Rough figures, taken from calculations and perturbed at random

Crystal; Case; Method; Migration barrier for 3D percolation [eV]
fluorite-type calcium difluoride; interstitial Ni diffusion, neutral charge state; approximate HSE06; 0.83
bixbyite indium sesquioxide; interstitial Br diffusion, 1+ charge state; approximate r2SCAN; 0.86